Machine-learning estimates, not calculations

Calculations on an In dopant on a Ge site next to Cr at an interstitial site in tetragonal germanium dioxide with surrogate HSE06 hybrid DFT (remark: shallow levels aren't counted) yield a transition level below conduction band (0/-1) of 0.02 eV.